{"formula": "Cs3InS3", "sg": "C2/m", "case": "S on In's site", "xc": "ML-HSE06 hybrid DFT", "remark": "further charges may be stable", "charge-state transition level (0/-) referenced to the VBM [eV]": 1.49}